A machine-learned model estimated all of the following values to approximate the stated functional; they are not calculations or measurements. Some random noise has been added.

Using surrogate HSE, we find that the binding energy E_b (energy released on pairing) for neutral defects for the Sc-Mn pair (Sc_{i}–Mn_{Ge}) in rutile germanium dioxide (P42/mnm, no. 136) is 3.65 eV.
Result for one tantalum atom adsorbed on the sheet paired with antimony at a site normally held by Te at nearest-neighbour distance in monolayer molybdenum ditelluride, surrogate HSE level, neutral binding energy (referenced to the two isolated neutral defects, positive if pairing is favoured): 0.0 eV.
Entry for the Mn$_{Hf}$-Ti$_{i}$ complex in hafnium zirconate (HfZrO$_4$) (Pc, chemically ordered alloy): surrogate HSE binding energy (positive if they attract) (between neutral defects) = 6.5 eV.
As for a complex of lanthanum-site antimony and the hydrogen interstitial in hexagonal La2O3, the binding energy for neutral defects (isolated defects minus complex) with surrogate HSE comes out at 2.0 eV.
The surrogate HSE prediction for the complex binding energy (neutral pair from neutral constituents, positive if bound) of a defect pair of P at the O position and Pt at the Ti position in rutile TiO₂ (P4₂/mnm, No. 136) is 1.3 eV.
Q: What is the surrogate HSE pairing energy (neutral defects, positive means attraction) for F on O's site next to Te on O's site in hexagonal La2O3 (P-3m1)? A: about 0.0 eV.
The surrogate HSE neutral-state binding energy for monolayer molybdenum disulfide with antimony on the S sublattice sitting right next to a single tantalum adatom is -0.72 eV.
Method: surrogate HSE; property: binding energy (positive if they attract) (between neutral defects); structure: Bi on Al's site next to interstitial Ta in α-Al2O3 (R-3c); value: 1.4 eV.
The pair binding energy (positive if bound) for neutral defects obtained with surrogate HSE for the titanium-hydrogen pair (Ti_i–H_i) in B4 ZnO is 1.5 eV.
With exchange and correlation described by surrogate HSE, the binding energy of the complex (positive if bound) for neutral pair from neutral constituents for the Ca_B–V_B complex in cubic AsB (F-43m, #216) is 3.3 eV.
